Values estimated by a neural network for known or invented materials (not simulated directly):

1. monoclinic Na2GeIrO6 in P2_1/c: ML-r2SCAN (remark: without LO-TO splitting) ω_max(Γ) 791 cm^-1